Estimates for ideal, clean interfaces

Q: What does ML-predicted r²SCAN+rVV10 give for Ce(001) in contact with TaN-terminated ε-TaN-structured TaN(0001) (remark: this method has passed no lab check, and failed one on pairs that react)?
A: The reversible work per unit area to separate the interface into two free surfaces is 4.04 J/m².

Q: What does ML-predicted r²SCAN+rVV10 give for a Ni3Si(110)/AgCuS(010) junction (remark: this method failed a lab check: work of separation)?
A: The work per unit area to separate the interface into two free surfaces is 2.67 J/m².

Q: What does ML-predicted r²SCAN+rVV10 give for a RbF(100)/Cu2CdSnTe4(001) junction?
A: The work per unit area to separate the interface into two free surfaces is 0.26 J/m².

Task: estimate the ML-predicted r²SCAN+rVV10 result for a LuPd(110)/Ti(0001) junction.
Answer: work per unit area to separate the interface into two free surfaces 3.18 J/m²